# ML estimates

Task: estimate the ML-r2SCAN+rVV10 with HSE06 band edges result for C2/m SrBi2O4(100) on P3121 Te(10-10), fit 2.
Answer: valence-band edge of SrBi2O4 above that of Te -1.14 eV